Learned estimates of DFT results for known or invented materials:

an ML model of the study of a defect (r²SCAN, against HSE06's band edges) run on AgCuHgGeTe4 in I-4, interstitial Ni (remark: further charges may be stable) finished: defect formation energy at mid-gap under the most favorable growth conditions = 1.38 eV
an ML model of the study of a defect (r²SCAN, against HSE06's band edges) run on As2Te2Se in P-3m1, O on As's site (remark: further charges may be stable) finished: defect formation energy at mid-gap under the most favorable growth conditions = 1.10 eV
an ML model of the study of a defect (r²SCAN, against HSE06's band edges, with one trapped carrier's self-interaction removed) run on BeAlGeN3 in Cmc21, B on Ge's site (remark: further charges may be stable) finished: defect formation energy at mid-gap under the most favorable growth conditions = 1.42 eV
ML-r²SCAN with HSE06 band edges run on trigonal tin(IV) sulfate in P3̄, #147, S_Sn center, in the growth that favours it most (remark: further charges may be stable) finished: formation energy with the Fermi level at midgap = 1.25 eV